At the ML-r²SCAN level, TaSb3O8 (space group Pc) shows a conduction-band effective mass of 0.91 mₑ.
According to ML-r2SCAN+rVV10, C20H32MnP6O12 (space group P-1) has a conduction-band effective mass of 6.7 mₑ.
At the ML-r2SCAN+U level, W7MoNi8Ca16O48 (space group C2/m) shows a conduction-band effective mass of 4.8 mₑ.
According to ML-r2SCAN+rVV10, BiScNa2Te4 (space group P2_1/m) has a conduction-band effective mass of 0.63 mₑ.
At the ML-HSE06 with spin-orbit coupling where it matters, over all directions level, LaScB2O6 (space group P2_1) shows a conduction-band effective mass of 6.6 mₑ.
At the ML-r2SCAN+rVV10 level, C10H12N2O10Zn2 (space group P2_1/c) shows a conduction-band effective mass of 8.8 mₑ.
At the ML-r2SCAN+rVV10 level, Be2ZnCd3S6 (space group I-42d) shows a conduction-band effective mass of 0.242 mₑ.
At the ML-r2SCAN+U level, C12H11Cl2HgNOS (space group P-1) shows a conduction-band effective mass of 4.3 mₑ.
At the ML-r²SCAN level, RhYbI6 (space group Fm-3m) shows a conduction-band effective mass of 7.3 mₑ.
According to ML-r2SCAN+rVV10, Ga2Cu4Sr4Te9 (space group Pbam) has a conduction-band effective mass of 0.31 mₑ.
At the ML-r²SCAN level, Al2CaS3 (space group C2/m) shows a conduction-band effective mass of 0.66 mₑ.
At the ML-r2SCAN+U level, Ca3Mo2Si3O12 (space group Ia-3d) shows a conduction-band effective mass of 1.54 mₑ.
At the ML-r2SCAN+rVV10 level, B10H26C9N8O4 (space group P2_12_12_1) shows a conduction-band effective mass of 6.1 mₑ.
According to ML-r²SCAN, Li6B4O9 (space group P21/c) has a conduction-band effective mass of 0.71 mₑ.
According to ML-r2SCAN+rVV10, AgBaAsS4 (space group I-4) has a conduction-band effective mass of 1.55 mₑ.
According to ML-r²SCAN, OsSc3O7 (space group P4/mbm) has a conduction-band effective mass of 2.21 mₑ.
At the ML-r²SCAN level, Ca7SiN6 (space group Pbcn) shows a conduction-band effective mass of 0.44 mₑ.
At the ML-r2SCAN+rVV10 level, Bi2Ag3K2Fr (space group R-3m) shows a conduction-band effective mass of 0.235 mₑ.
According to ML-r²SCAN, SnRhPtO6 (space group P4_2nm) has a conduction-band effective mass of 6.4 mₑ.
According to ML-r2SCAN+rVV10, SiGaTe3 (space group P1) has a conduction-band effective mass of 0.51 mₑ.
At the ML-r²SCAN level, AlCuNa2F7 (space group Pnma) shows a conduction-band effective mass of 16.3 mₑ.
At the ML-r2SCAN+rVV10 level, WSnTiO7 (space group R-3m) shows a conduction-band effective mass of 1.02 mₑ.
At the ML-r2SCAN+U level, MnLa2CaO6 (space group R-3) shows a conduction-band effective mass of 2.8 mₑ.
According to ML-r2SCAN+rVV10, GaKSbH (space group P3m1) has a conduction-band effective mass of 0.113 mₑ.
According to ML-r2SCAN+U+rVV10, MnCsBr2Cl (space group R-3m) has a conduction-band effective mass of 3.2 mₑ.
At the ML-r2SCAN+rVV10 level, AsH7C4S2O2 (space group P2_1/c) shows a conduction-band effective mass of 2.76 mₑ.
According to ML-r2SCAN+U+rVV10, Rb6Y3Mg2Tl3V4I30 (space group Imm2) has a conduction-band effective mass of 6.2 mₑ.
According to ML-r2SCAN+rVV10, C17H15IO2 (space group P2_1) has a conduction-band effective mass of 6.9 mₑ.
According to ML-r2SCAN+rVV10, RbAgZnSe2 (space group I-4m2) has a conduction-band effective mass of 0.190 mₑ.
At the ML-r2SCAN+rVV10 level, C16H10F10KNO (space group C2/c) shows a conduction-band effective mass of 5.2 mₑ.
According to ML-r2SCAN+rVV10, C6H10CdBr4N2 (space group P2_1/c) has a conduction-band effective mass of 1.36 mₑ.
At the ML-r2SCAN+rVV10 level, TaCs2Te2S (space group C2/c) shows a conduction-band effective mass of 1.47 mₑ.